Learned estimates of DFT results for real and hypothetical materials (not first-principles results):

| Formula | Method | Remark | Result |
|---|---|---|---|
| junction between CdS and Hg$_{0.25}$Mg$_{0.75}$S$_{0.9375}$Te$_{0.0625}$ on a (001) InP substrate | ML-HSE06+SOC | this method failed a lab check | ΔE$_{v}$ (CdS relative to Hg$_{0.25}$Mg$_{0.75}$S$_{0.9375}$Te$_{0.0625}$) -0.12 eV |
| Si0.625Ge0.25Sn0.125/Si0.65625Ge0.34375 on Ge(001) | ML-HSE06+SOC | this method failed a lab check | ΔE$_{v}$ (Si$_{0.625}$Ge$_{0.25}$Sn$_{0.125}$ relative to Si$_{0.65625}$Ge$_{0.34375}$) 0.05 eV |
| junction between In$_{0.0625}$Al$_{0.9375}$As$_{0.75}$Sb$_{0.25}$ and GaAs$_{1-x}$Sb$_{x}$ (x = 0.375) on a (001) InP substrate | ML-HSE06+SOC | this method failed a lab check | ΔE$_{v}$ (In$_{0.0625}$Al$_{0.9375}$As$_{0.75}$Sb$_{0.25}$ relative to GaAs$_{0.625}$Sb$_{0.375}$) -0.55 eV |
| GaAs0.375P0.5Sb0.125/Hg0.0625Zn0.5Cd0.4375S on Ge(110) | ML-HSE06+SOC | this method failed a lab check | ΔE$_{v}$ (GaAs$_{0.375}$P$_{0.5}$Sb$_{0.125}$ relative to Hg$_{0.0625}$Zn$_{0.5}$Cd$_{0.4375}$S) 1.43 eV |
| In0.375Ga0.625As0.75P0.25/In0.125Al0.875As on GaAs(001) | ML-HSE06+SOC | this method failed a lab check | ΔE$_{v}$ (In$_{0.375}$Ga$_{0.625}$As$_{0.75}$P$_{0.25}$ relative to In$_{0.125}$Al$_{0.875}$As) 0.44 eV |
| junction between In$_{x}$Ga$_{1-x}$As (x = 0.625) and AlP on a (001) GaP substrate | ML-HSE06+SOC | this method failed a lab check | ΔE$_{v}$ (In$_{0.625}$Ga$_{0.375}$As relative to AlP) 1.51 eV |
| junction between AlAs$_{1-x}$P$_{x}$ (x = 0.9375) and In$_{x}$Ga$_{1-x}$P (x = 0.125) on a (110) GaAs substrate | ML-HSE06+SOC | this method failed a lab check | ΔE$_{v}$ (AlAs$_{0.0625}$P$_{0.9375}$ relative to In$_{0.125}$Ga$_{0.875}$P) -0.52 eV |
| junction between Si$_{1-x}$Ge$_{x}$ (x = 0.34375) and In$_{x}$Ga$_{1-x}$P (x = 0.4375) on a (001) Si substrate | ML-HSE06+SOC | this method failed a lab check | ΔE$_{v}$ (Si$_{0.65625}$Ge$_{0.34375}$ relative to In$_{0.4375}$Ga$_{0.5625}$P) 0.31 eV |